Estimated by a model fitted to DFT

surrogate r2SCAN+rVV10 predicts that a film of Nb₃Si₂(110) on SnO₂(110) (remark: this method failed a lab check: work of separation) has a W_sep of 2.96 J m-2. surrogate r2SCAN+rVV10 gives a film of Sr₂TiO₄(001) on GdScO₃(001) a W_sep of 1.09 J m-2. surrogate r2SCAN+rVV10 predicts that Fm-3m Ir(111) on P21/c HfO2(111) (remark: this method failed a lab check: work of separation) has a W_sep of 1.44 J m-2. surrogate r2SCAN+rVV10 gives a film of Fe(110) on ZnGeAs₂(110) (remark: this method failed a lab check: work of separation) a W_sep of 2.55 J m-2. surrogate r2SCAN+rVV10 predicts that a film of Ta(111) on YCuS₂(001) (remark: this method failed a lab check: work of separation) has a W_sep of 1.91 J m-2. surrogate r2SCAN+rVV10 predicts that a film of Li₂Te(111) on Na₂S(111) has a W_sep of 0.7 J m-2. surrogate r2SCAN+rVV10 predicts that K(110) on Ta-ended Ta₂B(001) (remark: this method has passed no lab check, and failed one on pairs that react) has a W_sep of 1.14 J m-2. surrogate r2SCAN+rVV10 gives Fm-3m Al(110) on P42/mnm SnO2(100) (remark: this method failed a lab check: work of separation) a W_sep of 2.51 J m-2. surrogate r2SCAN+rVV10 predicts that a film of Pd₇Se₄(010) on V(110) has a W_sep of 3.99 J m-2. surrogate r2SCAN+rVV10 predicts that a film of Bi₃Se₄(0001) on ZrS₃(001) (remark: this method failed a lab check: work of separation) has a W_sep of 0.3 J m-2. surrogate r2SCAN+rVV10 predicts that P-1 Fe3Al2Si3(001) on Fm-3m LuN(100) has a W_sep of 2.09 J m-2. surrogate r2SCAN+rVV10 predicts that Pnnm PtGe2(010) on P21/c MoO2(100) has a W_sep of 1.13 J m-2. surrogate r2SCAN+rVV10 predicts that a film of NdSe₂(100) on PbS(100) has a W_sep of 0.83 J m-2. surrogate r2SCAN+rVV10 gives a film of TiRu(100) on LaSeF(10-14) (remark: this method failed a lab check: work of separation) a W_sep of 1.91 J m-2. surrogate r2SCAN+rVV10 predicts that a film of LuS(100) on TiN(100) has a W_sep of 1.05 J m-2. surrogate r2SCAN+rVV10 gives a film of Ac(110) on LiAlSi(110) (remark: this method failed a lab check: work of separation) a W_sep of 1.99 J m-2. surrogate r2SCAN+rVV10 gives a film of Bi(01-12) on LaRh₂(110) a W_sep of 2.2 J m-2. surrogate r2SCAN+rVV10 predicts that a film of Ti₂InN(0001) on Pt₂Ge₃(100) has a W_sep of 4.34 J m-2. surrogate r2SCAN+rVV10 predicts that a film of YCu₅(10-10) on Pb(111) has a W_sep of 1.82 J m-2. surrogate r2SCAN+rVV10 gives a film of AuZn(100) on Pd₁₃Te₃(100) a W_sep of 3.63 J m-2. surrogate r2SCAN+rVV10 gives a film of Dy(10-10) on Cs₂S(100) (remark: this method failed a lab check: work of separation) a W_sep of 0.69 J m-2. surrogate r2SCAN+rVV10 predicts that a film of NdSb(100) on ThRh₃(100) has a W_sep of 2.99 J m-2. surrogate r2SCAN+rVV10 predicts that a film of LaZn₅(0001) on MgB₂(0001) has a W_sep of 4.17 J m-2. surrogate r2SCAN+rVV10 predicts that a film of CoSn₂(101) on SrMoO₄(101) (remark: this method failed a lab check: work of separation) has a W_sep of 0.43 J m-2.